Estimates from a network trained on simulations for possibly hypothetical materials (not simulated directly).

- Si(110) contacted by TiP: ML-r2SCAN with HSE06 band edges (remark: this method failed a lab check) φ_Bn 0.40 eV
- SiGe(110) contacted by Fe3Si: ML-r2SCAN with HSE06 band edges (remark: this method failed a lab check) φ_Bn 0.59 eV
- InGaP2(001) contacted by ZrRh3: ML-r2SCAN with HSE06 band edges (remark: this method failed a lab check) φ_Bn 0.76 eV
- AlN(10-10) contacted by CaSi: ML-r2SCAN with HSE06 band edges (remark: this method failed a lab check) φ_Bn 2.22 eV
- AlN(0001) contacted by YSe: ML-r2SCAN with HSE06 band edges (remark: this method failed a lab check) φ_Bn 1.18 eV
- Ge(111) contacted by VPt: ML-r2SCAN with HSE06 band edges (remark: this method failed a lab check) φ_Bn 0.66 eV
- AuGa on c-BN(110): ML-r2SCAN with HSE06 band edges (remark: this method failed a lab check) φ_Bn 2.33 eV
- 3C-SiC(110) contacted by LaH2: ML-r2SCAN with HSE06 band edges (remark: this method failed a lab check) φ_Bn 0.62 eV
- ZrVSi on ZnO(0001): ML-r2SCAN with HSE06 band edges (remark: this method failed a lab check) φ_Bn -0.79 eV
- InGaP2(001) contacted by V2C: ML-r2SCAN with HSE06 band edges (remark: this method failed a lab check) φ_Bn 0.75 eV
- c-BN(001) contacted by MgCu2: ML-r2SCAN with HSE06 band edges (remark: this method failed a lab check) φ_Bn 3.38 eV
- Hf3Rh5 on AlN(10-10): ML-r2SCAN with HSE06 band edges (remark: this method failed a lab check) φ_Bn 2.76 eV
- InGaP2(110) contacted by W2B: ML-r2SCAN with HSE06 band edges (remark: this method failed a lab check) φ_Bn 0.67 eV
- F-terminated diamond(110) contacted by ScPd2Ga: ML-r2SCAN with HSE06 band edges (remark: this method failed a lab check) φ_Bn 0.67 eV
- VRh on Si(111), with segregated B: ML-r2SCAN with HSE06 band edges (remark: this method failed a lab check) φ_Bn 0.61 eV
- AlGaN2(0001) contacted by TiPdGe: ML-r2SCAN with HSE06 band edges (remark: this method failed a lab check) φ_Bn 1.22 eV
- Zr2Si on AlN(000-1): ML-r2SCAN with HSE06 band edges (remark: this method failed a lab check) φ_Bn 1.96 eV
- GaN(000-1) contacted by TiRe: ML-r2SCAN with HSE06 band edges (remark: this method failed a lab check) φ_Bn 0.89 eV
- c-BN(110) contacted by ScRe2: ML-r2SCAN with HSE06 band edges (remark: this method failed a lab check) φ_Bn 2.90 eV
- GaP(100) contacted by ScNi2Ga: ML-r2SCAN with HSE06 band edges (remark: this method failed a lab check) φ_Bn 0.88 eV
- Ge(111) contacted by PdSn3: ML-r2SCAN with HSE06 band edges (remark: this method failed a lab check) φ_Bn 0.68 eV
- Ru2P on H-terminated diamond(001): ML-r2SCAN with HSE06 band edges (remark: this method failed a lab check) φ_Bn 4.91 eV
- GaN(10-10) contacted by TiCu2Al: ML-r2SCAN with HSE06 band edges (remark: this method failed a lab check) φ_Bn 0.66 eV
- diamond(111) contacted by ScPt3: ML-r2SCAN with HSE06 band edges (remark: this method failed a lab check) φ_Bn 4.23 eV
- O-terminated diamond(100) contacted by RhSb: ML-r2SCAN with HSE06 band edges (remark: this method failed a lab check) φ_Bn 2.88 eV
- CdSe(0001) contacted by TiIr: ML-r2SCAN with HSE06 band edges (remark: this method failed a lab check) φ_Bn -0.36 eV
- ZnS(001) contacted by YIn: ML-r2SCAN with HSE06 band edges (remark: this method failed a lab check) φ_Bn 0.75 eV
- CdZnTe2(001) contacted by La2Ni3: ML-r2SCAN with HSE06 band edges (remark: this method failed a lab check) φ_Bn 0.08 eV
- AlGaSb2(110) contacted by ZrTe3: ML-r2SCAN with HSE06 band edges (remark: this method failed a lab check) φ_Bn 0.56 eV
- YRh5 on O-terminated diamond(111): ML-r2SCAN with HSE06 band edges (remark: this method failed a lab check) φ_Bn 4.11 eV
- AlGaAs2(110) contacted by Hf2Ga: ML-r2SCAN with HSE06 band edges (remark: this method failed a lab check) φ_Bn 0.69 eV
- Ge(111) contacted by ScCu: ML-r2SCAN with HSE06 band edges (remark: this method failed a lab check) φ_Bn 0.29 eV